Estimated by a model fitted to DFT

| Compound | Space group | Case | Functional | Remark | Result |
|---|---|---|---|---|---|
| 4H-SiC | P6<sub>3</sub>mc | Nb diffusing interstitially, charge state +4 | ML-estimated hybrid DFT (HSE06) | - | migration barrier 2.31 eV |
| CaF2 | Fm-3m | B on Ca's site next to P on Ca's site | ML-predicted hybrid DFT (HSE06) | - | binding energy of the complex for neutral pair from neutral constituents (positive means attraction) 3.32 eV |
| HfO<sub>2</sub> | Pca2<sub>1</sub> | pair made of a Li-on-Hf substitution and an Y-on-Hf substitution | ML-predicted hybrid DFT (HSE06) | shallow levels aren't counted | ε(0/-) − E<sub>v</sub> 1.08 eV |
| zinc-blende ZnSe | F-43m | pair made of an In-on-Zn substitution and a Mn interstitial defect | ML-predicted hybrid DFT (HSE06) | shallow levels aren't counted | ε(+/0) − E<sub>v</sub> 2.01 eV |
| HfSiO4 | I41/amd | In on Si's site next to interstitial F | ML-hybrid DFT (HSE06) | shallow levels aren't counted | ε(-/2-) − E<sub>v</sub> 2.11 eV |
| diamond cubic Si | Fd-3m | O on Si's site next to Pt on Si's site | ML-hybrid DFT (HSE06) | shallow levels aren't counted | ε(-/2-) − E<sub>v</sub> 1.13 eV |
| zinc-blende ZnTe | F-43m | Br diffusing interstitially, charge state +1 | ML-DFT (r2SCAN) | - | migration barrier 0.68 eV |
| MgO | Fm-3m | P on Mg's site next to Zr on Mg's site | ML-estimated hybrid DFT (HSE06) | shallow levels aren't counted | ε(5+/3+) − E<sub>v</sub> 2.09 eV |
| 2H-WSe<sub>2</sub> | - | pair made of a Li-on-W substitution and a Li-on-W substitution | surrogate hybrid DFT (HSE06) | shallow levels aren't counted | ε(2-/3-) − E<sub>v</sub> 1.3 eV |
| θ-Al<sub>2</sub>O<sub>3</sub> | C2/m | Pd diffusing interstitially, charge state +1 | ML-predicted DFT (r2SCAN) | - | migration barrier 0.37 eV |
| monoclinic ZrO<sub>2</sub> | - | pair made of a B-on-Zr substitution and a Cl-on-O substitution | surrogate hybrid DFT (HSE06) | - | binding energy of the complex for (B<sub>Zr</sub>-Cl<sub>O</sub>)<sup>2-</sup> formed from B<sub>Zr</sub><sup>2-</sup> + Cl<sub>O</sub><sup>0</sup> (positive means attraction) 2.09 eV |
| wurtzite GaN | P63mc | Hf on Ga's site next to In on Ga's site | estimated hybrid DFT (HSE06) | - | binding energy of the complex for (Hf<sub>Ga</sub>-In<sub>Ga</sub>)<sup>+</sup> formed from Hf<sub>Ga</sub><sup>+</sup> + In<sub>Ga</sub><sup>0</sup> (positive means attraction) 0.02 eV |